crystal  symmetry  case  theory  result
Zn12Ag15Ge2As2  C2/m  (111) face  an ML model of the study of adsorption in HSE06 (starting from r²SCAN's structures)  oxygen adsorption energy calculated with the HSE06 hybrid functional 0.71 eV
InCa5  C2/m  (001) face  ML-BEEF-vdW, on RPBE's structures  E_ads(H) from BEEF-vdW -0.72 eV
Ga2Pt6Au3Sb  I4/mmm  (001) face  ML-RPBE  E_ads(O) from RPBE 2.56 eV
TaAsTe  Immm  (010) surface  an ML model of the study of adsorption in HSE06 (starting from r²SCAN+rVV10's structures)  energy of adsorption of CO from the Heyd–Scuseria–Ernzerhof (HSE06) functional -0.56 eV
La2CdSe4  R-3m  (0001) face  ML-RPBE  E_ads(H) from RPBE 1.37 eV
TmGeGa5  P4/mmm  (111) face  ML-RPBE  E_ads(H) from RPBE 0.18 eV
ErNiAl4Ge2  R-3m  (11-23) surface  ML-RPBE  E_ads(H) from RPBE -0.28 eV
Pt3Hg2  Immm  (011) face  ML-RPBE  E_ads(S) from RPBE -0.72 eV